Ba2K3NpO6 (space group C2/m, monoclinic) by ML-HSE06 → predicted energy band gap 3.03 eV
Ti3AlC2 on 4H-SiC(000-1) by ML-r2SCAN → interfacial energy γ -1.53 J/m²
CdF2·2H2O (space group C2221, orthorhombic) by ML-r²SCAN and r²SCAN+rVV10 → optical dielectric constant 2.41
TiCo2Cu6Ni3 (space group Cm) by ML-r2SCAN → plasma energy ħω_p 3.30 eV
Ta (110) [Im-3m] contact to SrS (100) [Fm-3m] by ML-r²SCAN+rVV10 with HSE06 band edges (remark: this method failed a lab check) → barrier height ΦBn 0.17 eV
AlBe2Ni2Pd (space group Pnma, orthorhombic) by ML-r2SCAN → intrinsic resistivity at 300 K 9.1 μΩ cm
AlTaWO7 (space group Pnna) by ML-r2SCAN → electronic contribution to the dielectric constant from r2SCAN 4.53
NiO6Sm2Ti(111) slab (space group P21/c, monoclinic) by ML-r²SCAN+U (remark: 4f levels left out) → ionization potential (IP) 6.09 eV
CaNb2O6 (100) [Pbcn]/Sb2TeSe2 (0001) [R3m] junction by ML-r²SCAN+rVV10 (remark: this method failed a lab check) → work of separation W_sep 0.39 J/m²
wadeite-type K2O9Si4 by ML-r2SCAN → electronic contribution to the dielectric constant from r2SCAN 2.59
As (0001) contact to ML GaS by ML-r²SCAN+rVV10 → energy per unit area to separate the interface into unrelaxed slabs 0.22 J/m²
Na8SSe6TeTi2 (space group P-4, tetragonal) by ML-HSE06 → predicted energy band gap 2.62 eV
Br6PtRb2(111) slab (space group Fm-3m, cubic), from the bulk band edges by ML-HSE06 → ionization potential (IP) 6.85 eV
amorphous Ti31Ga30Se18Te21 by ML-r²SCAN+rVV10 (remark: a learned potential made the glass) → mass density (ρ) 5.30 g/cm3
amorphous 86.4ZrO2-13.6Sc2O3 (mol%) by ML-r²SCAN+rVV10 (remark: a learned potential made the glass) → mass density (ρ) 5.18 g/cm3
MoNPO3·2H2O (space group P212121, orthorhombic) by ML-r²SCAN+U → average electron effective mass 6.8 m0
BiCs2K2TaTe6 (space group C2, monoclinic) by ML-r²SCAN+rVV10 → valence-band hole effective mass 1.34 m0
Nb (100) contact to ML SnS by ML-r²SCAN+rVV10 with HSE06 band edges (remark: this method failed a lab check) → barrier height ΦBn 0.85 eV
Lu6MoO12 (space group R-3) by ML-r2SCAN → optical dielectric constant 4.69
Ba3Mg2Sn3Sr(001) slab (space group P4/nmm, tetragonal) by ML-r2SCAN → surface energy γ 0.26 J/m²
AcOBr (001) [P4/nmm]/BaCl2 (001) [Pnma] heterojunction by ML-r²SCAN+rVV10 with HSE06 band edges → valence band discontinuity ΔEv (positive if higher in AcOBr) -0.06 eV
In2Ni2S5 on top of Si by ML-r²SCAN with hybrid band edges (remark: a learned potential made the glass; this method failed a lab check) → conduction-band offset ΔEc (barrier for electrons) 0.71 eV
P3S4Y8 (space group R-3m, rhombohedral) by ML-r2SCAN → heat of formation -2.00 eV/atom
F6Fr2Th (space group Immm, orthorhombic), at a temperature of 300 K by ML-r2SCAN → lattice thermal conductivity κ_pure of isotopically pure material 1.24 W m⁻¹ K⁻¹